Machine-learning estimates, not calculations

alpha-Al2O3 (R-3c), substitutional Li impurity at the Al site next to a substitutional Ti impurity at the Al site / surrogate HSE06 / binding energy (positive if they attract) (between neutral defects) 3.75 eV
4H-SiC, substitutional Ga impurity at the C site next to a substitutional In impurity at the C site / ML-HSE06 / binding energy (positive if they attract) (Fermi level at the valence band's top) 0.53 eV
monoclinic HfO2 (P2_1/c), substitutional Lu impurity at the Hf site next to Mn in an interstitial position / ML-estimated HSE06 / binding energy (positive if they attract) (Lu_Hf(-1) + Mn_i(0) → Lu_Hf–Mn_i(-1)) 0.16 eV
wurtzite GaN (P6_3mc), substitutional F impurity at the N site next to a substitutional Ti impurity at the Ga site / ML-predicted HSE06 / binding energy (positive if they attract) (F_N(0) + Ti_Ga(+1) → F_N–Ti_Ga(+1)) 0.53 eV